Neural-network predictions for possibly hypothetical materials (not calculations).

We ran ML-r2SCAN+rVV10 on TlNpS2Cl(011) surface (space group P21/m) and found that its γ_surf is 0.32 J/m^2.